Compound & Space group & Case & Method & Remark & Result \\
\hline
Pnma LaFeO3(100) on Fd-3m Si(100), fit 3 & - & - & ML-r²SCAN+rVV10 with HSE06 band edges & - & valence offset (film less substrate) -2.30 eV \\
intermetallic Sc3AuCa & Cmcm, #63 & scandium vacancy hopping, path: the easiest & ML-r²SCAN on a learned potential's paths & - & migration barrier 0.71 eV \\
amorphous C-H-Si-O (28 at.% H, 15 at.% Si and 6 at.% O, balance C, mass density 2.064 g cm⁻³) & - & - & ML-r²SCAN+rVV10 & a learned potential made the glass & formation energy -0.05 eV/atom \\
ZnCr2O4 (100)/PbZrO3 (001) heterostructure & - & - & ML-r²SCAN+rVV10 with HSE06 band edges & - & valence offset (film less substrate) -0.64 eV \\
NbWS4 & Pm & Nb and S on each other's sites, charge: 0 & ML-r²SCAN+rVV10 & - & energy to exchange two nearby atoms 6.65 eV \\
lithium indium aluminum selenide Li3InAl2Se6 & I-4, #82 & - & ML-r²SCAN+rVV10 & - & shear modulus 17.5 GPa \\
C6Li4N4O3Zn & P21/c, #14 & lithium vacancy & ML-r²SCAN+rVV10 with HSE06 band edges & further charges may be stable & transition level above valence band (0/-1) 1.50 eV \\
Pd (111) on ScPO4 (100) & - & - & ML-r²SCAN+rVV10 with HSE06 band edges & - & electron barrier 2.67 eV \\